Estimated by a model fitted to DFT

## HfO2 (Pca21), Al on Hf's site next to P on O's site
ML-estimated HSE06 results
remark: shallow levels aren't counted
ε(+4/+2) above the valence band maximum: 2.42 eV

## tetragonal SrTiO3, Cu_i-O_i pair
ML-HSE06 results
remark: shallow levels aren't counted
thermodynamic charge transition level (+1/-1) from the valence band: 2.18 eV

## beta-Si3N4, Mn on the Si sublattice next to Sn substituting for Si
surrogate HSE06 results
binding energy at E_F = the conduction band's bottom: -1.36 eV

## monoclinic Ga2O3, F interstitial paired with interstitial O
ML-predicted HSE06 results
neutral-state association energy: 1.11 eV

## 2H-AlN, Cd_Al substitution next to a vacant N site
ML-predicted HSE06 results
fixed-charge binding energy for Cd_Al(0) + v_N(+2) → Cd_Al–v_N(+2): 2.65 eV

## ZrSiO4 (I41/amd), Be_Zr substitution paired with a Ge_Zr substitution
ML-estimated HSE06 results
binding energy (positive if they attract) (Be_Zr(+1) + Ge_Zr(+1) → Be_Zr–Ge_Zr(+2)): 0.25 eV

## zinc-blende SiGe, substitutional Bi on the Si site with the Co interstitial as its nearest neighbour, an ordered alloy
estimated HSE06 results
binding energy (positive if they attract) (between neutral defects): 0.6 eV

## hafnon, HfSiO4, La_Si-Sb_Hf pair
ML-HSE06 results
pair binding energy at total charge -3: -0.28 eV

## alpha-Al2O3, first-neighbour pair formed by one Fe atom in place of a host Al atom and one C atom in place of a host Al atom
ML-HSE06 results
binding energy for E_F pinned at the conduction band's bottom: 0.77 eV

## zinc-blende ZnSe, Au on interstitial sites, q = +1
estimated r2SCAN results
migration barrier: 0.49 eV

## silicon, extra K atom between lattice sites and Ga occupying one Si site on neighbouring sites
ML-estimated HSE06 results
complex binding energy, Ga_Si(-1) + K_i(+1) → Ga_Si–K_i(0): 0.6 eV

## wurtzite GaN, I_N-P_N complex
ML-HSE06 results
binding energy (positive if they attract) (I_N(0) + P_N(0) → I_N–P_N(0)): 0.14 eV